Estimated by a model fitted to DFT

diamond cubic Si [Fd-3m], interstitial Cu next to interstitial Na by ML-predicted HSE06 (remark: shallow levels aren't counted) -> (+2/+1) defect level above the top of the valence band 0.63 eV
alpha-quartz germanium oxide [P3_121, #152], beryllium–silicon defect pair (Be_Ge–Si_Ge) by ML-estimated HSE06 (remark: shallow levels aren't counted) -> (-1/-2) defect level above the top of the valence band 2.91 eV
cubic diamond (carbon), selenium–tin defect pair (Se_C–Sn_C) by estimated HSE06 (remark: shallow levels aren't counted) -> (+2/+1) defect level above the top of the valence band 2.3 eV
HfSiO4 [I41/amd], Y on Hf's site next to a vacancy of Si by estimated HSE06 (remark: shallow levels aren't counted) -> (+1/0) defect level above the top of the valence band 0.48 eV
wurtzite zinc(II) oxide, silver–beryllium defect pair (Ag_Zn–Be_i) by estimated HSE06 (remark: shallow levels aren't counted) -> (+2/+1) defect level above the top of the valence band 0.03 eV
alpha-Al2O3 [R-3c], interstitial H next to interstitial K by surrogate HSE06 (remark: shallow levels aren't counted) -> (+2/0) defect level above the top of the valence band 4.95 eV
baddeleyite (zirconium oxide), indium–silicon defect pair (In_Zr–Si_Zr) by estimated HSE06 (remark: shallow levels aren't counted) -> (+2/+1) defect level above the top of the valence band 0.3 eV
tetragonal strontium titanium oxide [I4/mcm, #140], vacancy–nitrogen defect pair (v_Sr–N_i) by ML-estimated HSE06 (remark: shallow levels aren't counted) -> (+1/0) defect level above the top of the valence band 1.12 eV
quartz (silicon dioxide) [P3_221, #154], aluminum–vacancy defect pair (Al_Si–v_Si) by ML-estimated HSE06 (remark: shallow levels aren't counted) -> (-4/-5) defect level above the top of the valence band 6.27 eV
cubic gallium(III) phosphide, niobium–silicon defect pair (Nb_Ga–Si_P) by ML-HSE06 (remark: shallow levels aren't counted) -> (0/-1) defect level above the top of the valence band 1.62 eV
zinc-blende SiGe [F-43m], C on Si's site next to vanadium (V, which isn't a vacancy) on Si's site, an ordered alloy by ML-HSE06 (remark: shallow levels aren't counted) -> (+1/0) defect level above the top of the valence band 0.09 eV
rhombohedral LaAlO3 [R-3c], P on Al's site next to a vacancy of Al by ML-predicted HSE06 (remark: shallow levels aren't counted) -> (+3/+2) defect level above the top of the valence band 0.35 eV
monoclinic HfO2 [P21/c], Fe on Hf's site next to interstitial H by estimated HSE06 (remark: shallow levels aren't counted) -> (0/-1) defect level above the top of the valence band 2.86 eV
c-indium sesquioxide, tungsten–vacancy defect pair (W_In–v_O) by ML-predicted HSE06 (remark: shallow levels aren't counted) -> (+5/+3) defect level above the top of the valence band 1.75 eV
anatase titania, fluorine–oxygen defect pair (F_i–O_i) by surrogate HSE06 (remark: shallow levels aren't counted) -> (0/-1) defect level above the top of the valence band 1.32 eV
beta-Si3N4 [P63/m], S on N's site next to Y on Si's site by ML-predicted HSE06 (remark: shallow levels aren't counted) -> (0/-2) defect level above the top of the valence band 5.02 eV
wurtzite gallium(III) nitride [P6_3mc, #186], arsenic–yttrium defect pair (As_N–Y_Ga) by estimated HSE06 (remark: shallow levels aren't counted) -> (+2/+1) defect level above the top of the valence band 0.12 eV
wurtzite beryllia [P6_3mc, #186], bromine–rhenium defect pair (Br_O–Re_Be) by ML-HSE06 (remark: shallow levels aren't counted) -> (-3/-4) defect level above the top of the valence band 9.49 eV
2H-tungsten(IV) selenide [P6_3/mmc, #194], chlorine–sodium defect pair (Cl_Se–Na_W) by ML-estimated HSE06 (remark: shallow levels aren't counted) -> (0/-1) defect level above the top of the valence band 0.47 eV
monoclinic gallia, aluminum–nitrogen defect pair (Al_Ga–N_O) by ML-estimated HSE06 (remark: shallow levels aren't counted) -> (+1/0) defect level above the top of the valence band 1.67 eV
cubic gallium(III) arsenide, hafnium–tin defect pair (Hf_Ga–Sn_Ga) by ML-estimated HSE06 (remark: shallow levels aren't counted) -> (+2/0) defect level above the top of the valence band 1.34 eV
hexagonal La2O3 [P-3m1], C on La's site next to a vacancy of La by ML-HSE06 (remark: shallow levels aren't counted) -> (-6/-8) defect level above the top of the valence band 4.79 eV
HfZrO4 [Pc], Re on Hf's site next to interstitial Mn, an ordered alloy by ML-predicted HSE06 (remark: shallow levels aren't counted) -> (+4/+3) defect level above the top of the valence band 2.3 eV
cubic Y2O3 [Ia-3], Sc on Y's site next to Te on O's site by ML-estimated HSE06 (remark: shallow levels aren't counted) -> (0/-1) defect level above the top of the valence band 5.33 eV